ML estimates for possibly hypothetical materials:

ZrPd₃ on a SiGe(110) substrate by ML-r2SCAN with HSE06 band edges (remark: this method failed a lab check) -> barrier height ΦBn 0.67 eV
YNi₃ on a GaAs(110) substrate by ML-r2SCAN with HSE06 band edges (remark: this method failed a lab check) -> barrier height ΦBn 0.47 eV
AuSb₂ on a Si(110) substrate, with Zr segregated at the interface by ML-r2SCAN with HSE06 band edges (remark: this method failed a lab check) -> barrier height ΦBn 0.49 eV
TaSi₂ on a Ge(111) substrate by ML-r2SCAN with HSE06 band edges (remark: this method failed a lab check) -> barrier height ΦBn 0.61 eV
YIn on SiGe(110) by ML-r2SCAN with HSE06 band edges (remark: this method failed a lab check) -> barrier height ΦBn 0.60 eV
TiAl₃ on an AlSb(110) substrate by ML-r2SCAN with HSE06 band edges (remark: this method failed a lab check) -> barrier height ΦBn 0.85 eV
TiRu on a SiGe(110) substrate by ML-r2SCAN with HSE06 band edges (remark: this method failed a lab check) -> barrier height ΦBn 0.59 eV
VSi₂ on a F-terminated diamond(110) substrate by ML-r2SCAN with HSE06 band edges (remark: this method failed a lab check) -> barrier height ΦBn 1.12 eV
YPb3 on In2AsP(110) by ML-r2SCAN with HSE06 band edges (remark: this method failed a lab check) -> barrier height ΦBn -0.20 eV
PdZn on InAs(001) by ML-r2SCAN with HSE06 band edges (remark: this method failed a lab check) -> barrier height ΦBn -0.37 eV
Pd₅B₂ on a BAs(001) substrate by ML-r2SCAN with HSE06 band edges (remark: this method failed a lab check) -> barrier height ΦBn 1.42 eV
Hf₅Sn₃ on a diamond(001) substrate by ML-r2SCAN with HSE06 band edges (remark: this method failed a lab check) -> barrier height ΦBn 3.90 eV